# Values estimated by a neural network for real and hypothetical materials (not simulated directly)

ML-DFT-r2SCAN run on a-HfSiO4–Cd interface (remark: a learned potential made the glass) finished: unrelaxed work of separation = 0.28 J/m²
ML-DFT-r2SCAN run on a-Al2O3–crystalline Ta3ZrN4 interface, interfacial oxygen 4.5 nm⁻² (remark: a learned potential made the glass) finished: unrelaxed work of separation = 4.15 J/m²
ML-DFT-r2SCAN run on Bi3Zr on amorphous ZrO2 (remark: a learned potential made the glass) finished: unrelaxed work of separation = 1.06 J/m²
ML-DFT-r2SCAN run on a-SiO2–largely disordered CaCd interface (remark: a learned potential made the glass) finished: unrelaxed work of separation = 2.66 J/m²
ML-DFT-r2SCAN run on a-SiO2–crystalline Ir3TiC4 interface (remark: a learned potential made the glass) finished: unrelaxed work of separation = 0.72 J/m²
ML-DFT-r2SCAN run on ScCu on amorphous Al2O3 (remark: a learned potential made the glass) finished: unrelaxed work of separation = 3.59 J/m²
ML-DFT-r2SCAN run on a-HfSiO4–CoRe interface (remark: a learned potential made the glass) finished: unrelaxed work of separation = 1.35 J/m²
ML-DFT-r2SCAN run on a-Al2O3–Mo3Ti interface (remark: a learned potential made the glass) finished: unrelaxed work of separation = 2.68 J/m²
ML-DFT-r2SCAN run on a-SiO2–CoNi interface (remark: a learned potential made the glass) finished: unrelaxed work of separation = 0.83 J/m²
ML-DFT-r2SCAN run on a-HfO2–crystalline TaV interface, interfacial oxygen 4.5 nm⁻² (remark: a learned potential made the glass) finished: unrelaxed work of separation = 3.27 J/m²
ML-DFT-r2SCAN run on a-Al2O3–crystalline Ta3ZrC4 interface (remark: a learned potential made the glass) finished: unrelaxed work of separation = 1.40 J/m²
ML-DFT-r2SCAN run on a-ZrO2–crystalline V3NbC4 interface (remark: a learned potential made the glass) finished: unrelaxed work of separation = 1.39 J/m²